These calculated values have been blurred a little, so none is exact

wurtzite GaN, In atom occupying a Ga site beside Ca in place of one Ga atom / approximate HSE06 / +1/0 charge-state transition energy above the VBM: -0.1 eV
BeO, Si atom at an interstitial site carrying total charge +4, wurtzite / approximate HSE06 (remark: In r2SCAN another form that isn't compact lies up to 0.5 eV below the one that the barrier counts from) / diffusion barrier (within the (0 0 1) plane): 2.35 eV
monoclinic ZrO2, Mg on the Zr sublattice as a nearest neighbour of Cl on the O sublattice / approximate HSE06 (remark: the host may rearrange around Cl_O–Mg_Zr(+1)) / complex binding energy for total charge +1: 1.28 eV
4H-SiC, complex of C on the Si sublattice and H at an interstitial site at nearest-neighbour separation / approximate HSE06 / energy of the 0/-1 transition above the valence band top: 3.03 eV
germanium, nearest-neighbour pair of a single C atom replacing Ge and Li at an interstitial site / approximate HSE06 / binding energy (Fermi level at the conduction band's bottom): -0.11 eV
monoclinic HfO2, Ca on Hf's site next to Ti on Hf's site / approximate HSE06 / energy lowering upon pairing, Ca_Hf(-2) + Ti_Hf(0) → Ca_Hf–Ti_Hf(-2): 0.93 eV
bixbyite Y2O3, H_i interstitial next to an oxygen interstitial / approximate HSE06 / transition level above valence band (+1/-1): 2.21 eV
TaC, N on C moving with a neighbouring V_C, rock-salt / approximate r2SCAN / migration barrier (in all three dimensions): 3.46 eV
2H-AlN, substitutional Ca on the Al site as a nearest neighbour of a single Ge atom replacing Al / approximate HSE06 / location of ε(+2/+1) above the valence band edge: -0.42 eV
HfZrO4 in Pc, La_Zr substitution beside a Ga atom occupying a Hf site, an ordered alloy / approximate HSE06 (remark: some electrons of Ga_Hf–La_Zr(-4) may be the host's own; the host may rearrange around Ga_Hf–La_Zr(-4)) / energy of the -2/-4 transition below the conduction band bottom: 0.29 eV
Cu2O in Pn-3m, aluminum migration by the interstitial mechanism, cuprite, charge +3 / approximate r2SCAN (remark: r2SCAN's barrier changed by +0.39 eV from the smaller supercell to the larger, so it may not be converged in the cell's size; The lowest form's or the saddle's largest moves, in the smaller cell and then in HSE06, add up to over 0.8 Å, so HSE06's value is less sure) / energy barrier for diffusion (excluding formation) (in all three dimensions): 0.94 eV
Si2N2O in Cmc21, complex of the O vacancy and a vacant O site / approximate HSE06 / transition level above valence band (0/-1): 5.43 eV
beta-Si3N4, substitutional Si on the N sublattice beside B in place of one Si atom / approximate HSE06 (remark: B_Si–Si_N(0) can rearrange into a lower defect; B_Si–Si_N can rearrange into a lower defect) / +1/0 level, VBM-referenced: 2.19 eV
ZrN in Fm-3m, Ga_Zr–V_Zr complex, rock-salt / approximate r2SCAN (remark: The lowest form has the vacancy as far from the guest as the definition allows, so they may repel, and be kept together only by the definition) / rate-limiting migration barrier (in all three dimensions): 3.8 eV
zinc-blende InP in F-43m, Si_In-Zn_In complex / approximate HSE06 / pair binding energy (Si_In(+1) + Zn_In(-1) → Si_In–Zn_In(0)): 0.4 eV
Ga2O3 in C2/m, interstitial Ta atoms in the +5 charge state, β-phase / approximate r2SCAN (remark: In r2SCAN a form with the displaced host atom further from the guest, or the host further rearranged, lies up to 0.3 eV below the lowest compact form; The r2SCAN search in 240 sites also met a path whose top is at only about 1.6 eV) / energy barrier for diffusion (excluding formation) (along [0 1 0]): 1.82 eV